Properties predicted by machine learning for real and hypothetical materials

| formula | symmetry | theory | formation energy [eV per atom] |
|---|---|---|---|
| GaGeTc$_6$ | Pm$\bar{3}$ | ML-DFT-r2SCAN | -0.1 |